Cd4Se3S (R3m) | ML-r2SCAN meta-GGA | strongest infrared line: 207 cm-1
KZn2(BS3)Br2 (R32, No. 155) | ML-r2SCAN meta-GGA | strongest infrared line: 832 cm-1
Zn2Ge2AsN3 (C2) | ML-r2SCAN meta-GGA | strongest infrared line: 572 cm-1
Sr2CaYN3 (P4/mmm, No. 123) | ML-r2SCAN meta-GGA | strongest infrared line: 275 cm-1
Sr2CaBN3 (P4/mmm, No. 123) | ML-r2SCAN meta-GGA | strongest infrared line: 1509 cm-1
Ba2PaIrO6 (Pnma) | ML-r2SCAN meta-GGA | strongest infrared line: 611 cm-1
cesium periodate (I41/a, No. 88) | ML-r2SCAN meta-GGA | strongest infrared line: 840 cm-1
scandium tantalate (C2/c, No. 15) | ML-PBEsol+U | strongest infrared line: 530 cm-1
KO2 (Pnnm) | ML-r2SCAN and HSE06 | strongest infrared line: 426 cm-1
Cr2GeO5 (Cc, No. 9) | ML-r2SCAN+U+rVV10 and HSE06 | strongest infrared line: 566 cm-1
RbLuZnSi11Ge3O31 (P21/m, No. 11) | ML-r2SCAN meta-GGA | strongest infrared line: 967 cm-1
BaAsTeF4 (Fdd2) | ML-r2SCAN+U and HSE06 | strongest infrared line: 391 cm-1